ML-r2SCAN with HSE06 band edges predicts that a W dopant on a Nb site (W_Nb) in monoclinic SrNb2O6 (remark: further charges may be stable) has a (0/−) thermodynamic transition level above the valence band edge of 4.30 eV.
ML-r2SCAN with HSE06 band edges gives a Co vacancy (V_Co) in Cu3CoFe8O16 (space group Pmna) (remark: further charges may be stable) a (0/−) thermodynamic transition level above the valence band edge of 1.01 eV.
ML-r2SCAN with HSE06 band edges gives Pb on Bi's site in Sr2BiVO6 (space group Cmc21) (remark: further charges may be stable) a (0/−) thermodynamic transition level above the valence band edge of 1.47 eV.
ML-DFT-HSE06 predicts that a Sc dopant on a Hf site (Sc_Hf) in Na2HfSi2O7 (space group P-1) (remark: further charges may be stable) has a (0/−) thermodynamic transition level above the valence band edge of 0.95 eV.